1. vanadium oxide V2O (Cmm2, no. 35): ML-hybrid DFT (HSE06) estimated band gap 0.00 eV
2. uranium titanium sulfide UTi4S8 (R-3m, no. 166): ML-hybrid DFT (HSE06) estimated band gap 0.00 eV
3. gadolinium zirconium niobium oxide GdZr6NbO16 (I4mm, no. 107): ML-DD-r²SCANH with spin-orbit coupling estimated band gap 5.19 eV
4. sodium calcium chromium sulfide NaCaCr4S8 (F-43m, no. 216): ML-hybrid DFT (HSE06) estimated band gap 0.00 eV